All values below are estimates from a machine-learned model of what the named method would give, not calculations or measurements. Some random noise has been added.

For reference, the ML-HSE06 total binding energy (neutral cluster relative to all its separate neutral parts, positive if bound) for the vacancy-centred AsGa3V cluster in diamond-cubic germanium (Fd-3m, no. 227) is 3.0 eV.
We report the ML-HSE06 binding energy (positive if they attract) (between neutral defects) for the Zr-Hf pair (Zr_{i}–Hf_{Si}) in Si as about 1.41 eV.
The ML-HSE06 complex binding energy (positive means attraction) for neutral defects for a pair made of a Pt substitutional and a Sb substitutional in α-Ge is 0.8 eV.
For H_i-Pd_Ge in zincblende SiGe (an ordered alloy), the complex binding energy (positive = bound) for neutral pair from neutral constituents expected from ML-HSE06 is 1.6 eV.
Estimated binding energy (positive if they attract) (between neutral defects) for a Mo–Sc defect pair (Moᵢ–Sc_Si) in diamond cubic silicon (ML-HSE06): 1.95 eV.
In the case of the Al-Al pair (Al_Ge–Al_Ge) in α-Ge, the binding energy (positive if they attract) (between neutral defects) from ML-HSE06 is -0.47 eV.
When the platinum-lithium pair (Pt(i)–Li(i)) in zinc-blende SiGe (F-43m, ordered alloy structure) is treated with ML-HSE06, the binding energy (positive if they attract) (between neutral defects) is 1.2 eV.
The ML-HSE06 binding energy (positive if they attract) (between neutral defects) for the Bi-O pair (Bi_Ge–O_Ge) in diamond-cubic Ge (Fd-3m) is 1.3 eV.
For reference, the ML-HSE06 pair binding energy (energy cost of separating the pair) for neutral pair from neutral constituents for the Na(Ge)-Sn(Ge) associate in Ge (germanium) is 0.95 eV.
In ML-HSE06, the binding energy (positive if bound) for neutral pair from neutral constituents associated with Mn on Ge's site next to interstitial Au in diamond-cubic Ge (Fd-3m) is about 1.40 eV.
Within the ML-HSE06 approximation, the total binding energy (fully separated minus clustered, neutral charge states throughout) for the vacancy-centred GeAl2V cluster in Si-I takes the value about 3.38 eV.
In the case of the nitrogen–ruthenium complex (N_i–Ru_Ge) in zinc-blende Si0.5Ge0.5 (F-43m, #216, an ordered alloy), the complex binding energy (positive = bound) for neutral pair from neutral constituents from ML-HSE06 is 0.7 eV.
The value we adopt for the ML-HSE06 Eb for neutral pair from neutral constituents (> 0 is attractive) of Sc in an interstitial position paired with Fe in an interstitial position (Sc_i–Fe_i) in Si-I is 1.5 eV.
According to ML-HSE06, the trap binding energy (last interstitial only, all species neutral, positive if trapped) for a monovacancy with four Be substituted in its first shell in diamond cubic silicon with one O atom in an interstitial position attached equals 2.12 eV.
System: the C_i defect bound to a complex of one vacancy and two N on adjoining lattice sites in diamond-cubic Ge (Fd-3m); functional: ML-HSE06; capture energy (drop in energy on adding one neutral interstitial to the neutral cluster): 2.9 eV.
For Na on Ge's site next to interstitial Co in diamond-cubic Ge (Fd-3m), the binding energy E<sub>b</sub> for neutral pair from neutral constituents (energy released on pairing) expected from ML-HSE06 is 2.2 eV.
Q: What is the ML-HSE06 binding energy of the complex for neutral defects (positive means attraction) for a sulfur interstitial defect complexed with a vanadium interstitial defect in elemental silicon-I? A: 0.7 eV.
